## Ga4Ni2Ca3 in No. 12
ML-r2SCAN results
heat of formation: -0.48 eV per atom